Estimates for ideal, clean interfaces

We ran ML-estimated r²SCAN+rVV10 on a palladium diarsenide (110) [Pa3̄]/Ba₂ZnN₂ (001) [I4/mmm] stack (remark: this method failed a lab check: work of separation) and found that its work of separation is 1.19 J m-2.